# A fitted model's guesses for possibly hypothetical materials (not first-principles results)

At the ML-DFT (r2SCAN) level, LiBaInTe2 (space group No. 160) shows a K0 of 23 GPa.
According to ML-DFT (r2SCAN), FeCu8Ge4Ru3 (space group No. 123) has a predicted band gap of 0.0 eV.
According to ML-DFT (r2SCAN), PtAu (space group No. 123) has an intrinsic resistivity at 300 K of 5 uOhm cm.
At the ML-HSE06 with spin–orbit coupling level, In0.375Ga0.625As/In0.375Al0.625As0.6875Sb0.3125 on InAs(001) (remark: this method failed a lab check) shows a conduction band offset of In0.375Al0.625As0.6875Sb0.3125 with respect to In0.375Ga0.625As of 0.8 eV.
According to an ML model of a dielectric-dependent hybrid with spin–orbit coupling, the CaTiO3/AgNbO3 interface, strained to BiAl0.25Sc0.75O3 (001) (remark: this method failed a lab check) has a conduction band offset of AgNbO3 with respect to CaTiO3 of -0.8 eV.
At the ML-r2SCAN+rVV10 with HSE06 band edges level, the ScPd3(100) [Pm-3m]/Cu2HgGeS4(001) [I-42m] interface (remark: this method failed a lab check) shows a Schottky barrier Φn of 0.4 eV.
At the ML-r2SCAN with HSE06 band edges level, a vanadium self-interstitial in LaVO4 (space group No. 88) (defect formation energy minimized over growth conditions) (remark: further charges may be stable) shows a formation energy ΔEf with the Fermi level at the center of the bandgap of -0.1 eV.
At the ML-HSE06 with spin–orbit coupling level, the ZnSe/GaSb interface, strained to GaAs (001) (remark: this method failed a lab check) shows a conduction band offset of GaSb with respect to ZnSe of 0.1 eV.
According to an ML model of the study of a defect (r2SCAN+rVV10, against HSE06's band edges), the H interstitial in SnGaSbTe (space group No. 160) (remark: further charges may be stable) has an E_f(defect) at EF = (EV + EC)/2 for the most favorable chemical potentials of 1.4 eV.
At the ML-DFT (r2SCAN) level, C in W at 550 K shows a segregation free energy at grain boundaries (ΔF_seg) of -2.8 eV.
At the ML-r2SCAN+rVV10 level, the (10-11) surface of MgGaOSCl (space group P-3m1) shows an ionization potential of 6.7 eV.
According to ML-DFT (r2SCAN), Ta4GaRh (space group No. 123) has a K0 of 209 GPa.
At the ML-r2SCAN+rVV10 level, SiO2-CaO-Ta2O5 glass (44.6 mol% CaO and 8.7 mol% Ta2O5, balance SiO2) (remark: a learned potential made the glass) shows a modulus of elasticity in tension of 73 GPa.
At the ML-r2SCAN on a learned potential's paths level, As hopping between interstitial positions in LaPdAs (space group No. 194) (path: the easiest) shows a migration energy barrier of 0.5 eV.
According to ML-r2SCAN+U+rVV10, Sc2Al3In10Fe5O30 (space group No. 11) has a K0 of 189 GPa.
According to ML-DFT (r2SCAN), SmYRhGe2 (space group No. 12) has a formation energy of -1.0 eV per atom.